Machine-learning estimates, not calculations

surrogate hybrid DFT (HSE06) predicts that a complex of a Sn-for-Si substitution and a Mg-for-Si substitution in 4H-SiC [No. 186] has a binding energy (positive if they attract) (between neutral defects) of 0.01 eV.
ML-estimated hybrid DFT (HSE06) gives a complex of a Mg-for-Hf substitution and an As-for-O substitution in monoclinic HfO2 [No. 14] (remark: shallow levels aren't counted) a transition level above valence band (-2/-3) of 3.23 eV.
ML-predicted hybrid DFT (HSE06) predicts that a complex of Cr in an interstitial position and the Al self-interstitial in alpha-Al2O3 has a binding energy (positive if they attract) (Al_i(+1) + Cr_i(0) → Al_i–Cr_i(+1)) of 1.65 eV.
surrogate hybrid DFT (HSE06) predicts that Cu on Si's site next to Sn on Si's site in alpha-quartz SiO2 [P3221] has a binding energy (positive if they attract) (Cu_Si(-1) + Sn_Si(0) → Cu_Si–Sn_Si(-1)) of 0.54 eV.
estimated hybrid DFT (HSE06) gives a complex of a Mo-for-Ga substitution and a F-for-O substitution in β-Ga2O3 (remark: shallow levels aren't counted) a transition level above valence band (+4/+3) of 0.96 eV.
surrogate hybrid DFT (HSE06) gives a complex of Cl in an interstitial position and a substitutional Au atom in diamond cubic Si [No. 227] (remark: shallow levels aren't counted) a transition level above valence band (0/-1) of 0.88 eV.